Learned estimates of DFT results for possibly hypothetical materials (not first-principles results)

## hexagonal Cd2SnNi3Nd3 (space group P-62m)
ML-DFT-r2SCAN results
remark: 4f moments left out
abs(P(EF)): 3.3 %